# Surrogate-model predictions for real and hypothetical materials (not simulated directly)

With ML-r²SCAN+rVV10, we obtain for B and Te on each other's sites in BTe (C2/m) (charge: 0) a formation energy of a pair of neighbouring anti-site defects of 4.1 eV.

With ML-r²SCAN, we obtain for Al and In on each other's sites in cubic AlIn4GaAs6 (F-43c) (charge: 0) a formation energy of a pair of neighbouring anti-site defects of -0.2 eV.